Estimates for ideal, clean interfaces

| compound | functional | remark | work of separation [J/m²] |
|---|---|---|---|
| V2AlC(0001) deposited on Ta(100) | surrogate r2SCAN+rVV10 | - | 4.53 |
| Fm-3m Th(110) on Cmcm TiSi2(021) | surrogate r2SCAN+rVV10 | - | 2.88 |
| Ca(100) deposited on Ru(0001) | surrogate r2SCAN+rVV10 | - | 2.4 |
| Au(111) deposited on MgPd(110) | surrogate r2SCAN+rVV10 | - | 2.74 |
| Cr3Si(100) deposited on Ag(100) | surrogate r2SCAN+rVV10 | - | 2.56 |
| HfIr3(100) deposited on Nb4AlC3(0001) | surrogate r2SCAN+rVV10 | - | 6.48 |
| Fm-3m ScB12(110) on Ibam Ba2ZnBi2(110) | surrogate r2SCAN+rVV10 | this method failed a lab check: work of separation | 1.58 |
| Cu(111) on Ca-ended CaZrO3(010) (orthorhombic perovskite structure) | surrogate r2SCAN+rVV10 | this method failed a lab check: a work of adhesion's change between two substrates | 1.14 |
| CoAl(110) in contact with Ca-terminated CaSnO3(010) | surrogate r2SCAN+rVV10 | this method failed a lab check: a work of adhesion's change between two substrates | 1.15 |
| Ce(001) in contact with C54-type TiSi2(111) | surrogate r2SCAN+rVV10 | this method has passed no lab check, and failed one on pairs that react | 2.66 |
| BaPd(010) deposited on V2GaC(0001) | surrogate r2SCAN+rVV10 | - | 1.66 |
| Pt2Si(112) deposited on Hf2Si(101) | surrogate r2SCAN+rVV10 | - | 3.8 |
| Sr(0001) deposited on CeO2(111) | surrogate r2SCAN+rVV10 | this method failed a lab check: work of separation | 1.86 |
| R-3c Zr3O(10-11) on Fm-3m Ca(100) | surrogate r2SCAN+rVV10 | - | 1.62 |
| Y2C(10-14) deposited on IrSi(011) | surrogate r2SCAN+rVV10 | - | 3.17 |
| P63/mmc Ti3AlC2(0001) on Fd-3m HfMo2(100) | surrogate r2SCAN+rVV10 | - | 4.18 |
| RbN3(100) deposited on Ag3PS4(010) | surrogate r2SCAN+rVV10 | - | 0.4 |
| P6/mmm TaB2(10-11) on Fm-3m La(111) | surrogate r2SCAN+rVV10 | - | 2.99 |
| F-43m GaSb(100) on P42/mnm MnO2(100) | surrogate r2SCAN+rVV10 | - | 1.26 |
| P6/mmm YCo5(10-10) on Pmn21 Cu2MgSiSe4(010) | surrogate r2SCAN+rVV10 | this method failed a lab check: work of separation | 1.49 |
| Fm-3m VN(100) on P6/mmm BaAg5(0001) | surrogate r2SCAN+rVV10 | - | 1.31 |
| SrHg(100) deposited on Zr3Si(100) | surrogate r2SCAN+rVV10 | - | 2.35 |
| CuMnAs(001) deposited on Co2MnSi(211) | surrogate r2SCAN+rVV10 | - | 3.3 |
| Ce(111) in contact with RuO2(110) | surrogate r2SCAN+rVV10 | this method has passed no lab check, and failed one on pairs that react | 5.13 |